1. Ca$_2$SrHf$_2$O$_7$ in No. 139: ML-DFT (r2SCAN) predicted direct-gap volume deformation potential a$_V$ -0.53 eV